Predictions of a model fitted to DFT (not calculations):

Crystal, Symmetry, Method, Crystal binding energy relative to isolated atoms [eV/atom]
tetragonal MoAcPd14, P4/mmm, ML-DFT-r2SCAN, 4.38
monoclinic Li2GeIr2S6, C2/m, ML-DFT-r2SCAN, 4.31
NaTaTlSi12P6, Pmm2, ML-DFT-r2SCAN, 4.30
LiRu6O15, Pmc21, ML-DFT-r2SCAN, 4.90
orthorhombic Cs2TlInS3, Pnma, ML-r²SCAN+rVV10, 3.31
hexagonal Si2BiS4, P63mc, ML-r²SCAN+rVV10, 3.96
cubic Ga4Si3P3N13, P-43n, ML-DFT-r2SCAN, 5.02
monoclinic ScTlBr4, C2/m, ML-r²SCAN+rVV10, 3.64
monoclinic Th8AlPd2, C2/m, ML-DFT-r2SCAN, 5.68
Y2Ni3Au, R-3m, ML-DFT-r2SCAN, 4.75
SrBa2Ga2, C2/m, ML-DFT-r2SCAN, 2.67
monoclinic Sr(SeH)I, C2/m, ML-r²SCAN+rVV10, 3.45